compound  symmetry  functional  result
monoclinic TlSiB2SbPtO10  Cc  ML-r²SCAN  shear modulus G 62 GPa
hexagonal ZrB8  P63/mmc  ML-r²SCAN  predicted energy band gap 0.0 eV
orthorhombic Cs9La2Zn8As3Au16  Cmm2  ML-r²SCAN  formation enthalpy -0.5 eV atom⁻¹
tetragonal LiBiOTe  P4/nmm  ML-DD-r²SCANH with spin-orbit coupling  predicted energy band gap 0.7 eV